A fitted model's guesses.

With ML-r²SCAN+rVV10, we obtain for Sn(100) in contact with YTaO4(−111) (remark: this method failed a lab check) a work of separation of 0.44 J/m².
With ML-r²SCAN+rVV10, we obtain for CuPd(110) in contact with CaTiO3(100) (remark: this method failed a lab check) a work of separation of 1.08 J/m².
With ML-r²SCAN+rVV10, we obtain for Mo(110) in contact with BaO(001) (remark: this method failed a lab check) a work of separation of 1.18 J/m².
Calculations on NiAl(110) on Sb2O3(100) (valentinite structure) with ML-r²SCAN+rVV10 (remark: this method failed a lab check) yield a work of separation of 0.40 J/m².
With ML-r²SCAN+rVV10, we obtain for La(111) in contact with BaO(110) (remark: this method failed a lab check) a work of separation of 1.50 J/m².
Calculations on Bi(0001) in contact with Ni2Si(101) with ML-r²SCAN+rVV10 (remark: this method failed a lab check) yield a work of separation of 1.35 J/m².
With ML-r²SCAN+rVV10, we obtain for W(110) in contact with Bi2O3(−101) (remark: this method failed a lab check) a work of separation of 2.29 J/m².
Calculations on Pd(001) on CoSi2(111) (fluorite structure) with ML-r²SCAN+rVV10 (remark: this method failed a lab check) yield a work of separation of 4.32 J/m².
Calculations on CuPd(110) in contact with CdF2(111) with ML-r²SCAN+rVV10 (remark: this method failed a lab check) yield a work of separation of 0.84 J/m².
With ML-r²SCAN+rVV10, we obtain for Ru(0001) in contact with TaB(111) (remark: this method failed a lab check) a work of separation of 5.34 J/m².
With ML-r²SCAN+rVV10, we obtain for Mg(0001) on YTaO4(010) (M′-fergusonite structure) (remark: this method failed a lab check) a work of separation of 0.56 J/m².
Calculations on Pd(111) in contact with NaTaO3(010) with ML-r²SCAN+rVV10 (remark: this method failed a lab check) yield a work of separation of 0.74 J/m².
With ML-r²SCAN+rVV10, we obtain for Zn(0001) in contact with Ta3N5(011) (remark: this method failed a lab check) a work of separation of 0.81 J/m².
Calculations on Al3Sc(111) in contact with Bi2O3(−101) with ML-r²SCAN+rVV10 (remark: this method failed a lab check) yield a work of separation of 1.44 J/m².
With ML-r²SCAN+rVV10, we obtain for W(110) in contact with corundum-structured In2O3(01−12) (remark: this method failed a lab check) a work of separation of 2.94 J/m².
With ML-r²SCAN+rVV10, we obtain for Rh(111) on SrHfO3(001) (orthorhombic perovskite structure) (remark: this method failed a lab check) a work of separation of 1.57 J/m².
With ML-r²SCAN+rVV10, we obtain for Co(0001) on N-ended Ta2N(11−21) (ε-Fe2N structure) (remark: this method failed a lab check) a work of separation of 3.01 J/m².
Calculations on Tl(0001) in contact with Ta3N5(110) with ML-r²SCAN+rVV10 (remark: this method failed a lab check) yield a work of separation of 0.72 J/m².
Calculations on V(110) in contact with NbC(110) with ML-r²SCAN+rVV10 (remark: this method failed a lab check) yield a work of separation of 5.51 J/m².
Calculations on Cr(110) in contact with SrSnO3(001) with ML-r²SCAN+rVV10 (remark: this method failed a lab check) yield a work of separation of 3.26 J/m².
Calculations on Re(0001) in contact with BeO(10−10) with ML-r²SCAN+rVV10 (remark: this method failed a lab check) yield a work of separation of 0.88 J/m².
With ML-r²SCAN+rVV10, we obtain for Cr(110) in contact with W-terminated W2B(001) (remark: this method failed a lab check) a work of separation of 5.22 J/m².
Calculations on Rh(111) in contact with KCl(001) with ML-r²SCAN+rVV10 (remark: this method failed a lab check) yield a work of separation of 0.52 J/m².
With ML-r²SCAN+rVV10, we obtain for Rh(001) in contact with TaN-terminated ε-TaN-structured TaN(0001) (remark: this method failed a lab check) a work of separation of 3.33 J/m².
With ML-r²SCAN+rVV10, we obtain for Li(110) in contact with AlF3(11−20) (remark: this method failed a lab check) a work of separation of 0.85 J/m².
With ML-r²SCAN+rVV10, we obtain for La(111) on ZnO(10−10) (wurtzite structure) (remark: this method failed a lab check) a work of separation of 2.34 J/m².
Calculations on Al(001) on CaMoO4(001) (scheelite structure) with ML-r²SCAN+rVV10 (remark: this method failed a lab check) yield a work of separation of 0.85 J/m².
With ML-r²SCAN+rVV10, we obtain for Be(0001) in contact with Ti-terminated Ti5Si3(10−11) (remark: this method failed a lab check) a work of separation of 3.24 J/m².
Calculations on K(110) in contact with Ti-terminated PbTiO3(100) with ML-r²SCAN+rVV10 (remark: this method failed a lab check) yield a work of separation of 0.96 J/m².
Calculations on Bi(0001) in contact with CaCO3(10−14) with ML-r²SCAN+rVV10 (remark: this method failed a lab check) yield a work of separation of 0.26 J/m².
Calculations on TiAl(101) in contact with Bi2O3(−101) with ML-r²SCAN+rVV10 (remark: this method failed a lab check) yield a work of separation of 2.63 J/m².
Calculations on Pt3Sn(111) on MgGa2O4(001) (spinel structure) with ML-r²SCAN+rVV10 (remark: this method failed a lab check) yield a work of separation of 0.86 J/m².